Machine-learning estimates, not calculations

Crystal & Symmetry & System & Method & Remark & Result \\
\hline
β-trisilicon tetranitride & - & vanadium in an interstitial position paired with O replacing N & ML-estimated DFT-HSE06 & - & binding energy ((O_N–vanadium_i)⁰ formed from O_N⁰ + vanadium_i⁰, positive if bound) 1.89 eV \\
α-Al2O3 & R-3c & substitutional Zr on the Al site directly beside Fe at a site normally held by Al & ML-estimated HSE06 & - & binding energy evaluated at the conduction band's bottom 0.63 eV \\
monoclinic HfO$_{2}$ & - & complex formed by an arsenic-on-oxygen substitution and the vanadium interstitial & estimated HSE06 & shallow levels aren't counted & trap depth E$_{c}$ − E$_{t}$ (2+/1+) 2.78 eV \\
4H-SiC & P63mc & F_C substitution paired with a Zn_Si substitution & surrogate HSE06 & - & binding energy (positive if they attract) (F_C(+1) + Zn_Si(-2) → F_C–Zn_Si(-1)) 2.47 eV \\